Predictions of a model fitted to DFT for real and hypothetical materials.

We ran ML-r2SCAN+D3 on amorphous arsenic-antimony-selenium (35 at.% As, 23 at.% Sb and 42 at.% Se) (remark: a learned potential made the glass) and found that its formation energy is -0.03 eV per atom. When the largely disordered Ta3Ca/a-HfSiO4 interface is calculated with ML-DFT (r2SCAN) (remark: a learned potential made the glass; this method failed a lab check), the gate electrode EWF is 3.72 eV.